Rh(111) [Fm-3m] on a PbS(110) [Fm-3m] substrate was studied in ML-r2SCAN+rVV10 with HSE06 band edges (remark: this method failed a lab check), where its Schottky barrier Φn equals -0.14 eV.
TiC(100) [Fm-3m] on a MgTe2O5(010) [Pbcn] substrate was studied in ML-r2SCAN+rVV10 with HSE06 band edges (remark: this method failed a lab check), where its Schottky barrier Φn equals 1.83 eV.
Pnma NiSi(001) on P21 Te2O5(001) was studied in ML-r2SCAN+rVV10 with HSE06 band edges (remark: this method failed a lab check), where its Schottky barrier Φn equals 0.57 eV.
LiPb(01-12) [R-3m] on a NaH(100) [Fm-3m] substrate was studied in ML-r2SCAN+rVV10 with HSE06 band edges (remark: this method failed a lab check), where its Schottky barrier Φn equals 2.19 eV.
Gd2BiO2(001) [I4/mmm] on an InAs(110) [F-43m] substrate, lattice match 2 was studied in ML-r2SCAN+rVV10 with HSE06 band edges (remark: this method failed a lab check; 4f levels left out), where its Schottky barrier Φn equals -0.48 eV.
Pm-3m ScAl3(111) on P-3m1 Mg3Sb2(0001) was studied in ML-r2SCAN+rVV10 with HSE06 band edges (remark: this method failed a lab check), where its Schottky barrier Φn equals 0.14 eV.
Within ML-r2SCAN+rVV10 with HSE06 band edges, Cmcm ScGe(111) on P63/mmc K3Bi(0001), fit 2 (remark: this method failed a lab check) is found to have a Schottky barrier Φn of -0.10 eV.
Within ML-r2SCAN+rVV10 with HSE06 band edges, HfN(100) [Fm-3m] on a ScAlN2(010) [Pmc2_1] [wurtzite (10-10)] substrate (remark: this method failed a lab check) is found to have a Schottky barrier Φn of 1.41 eV.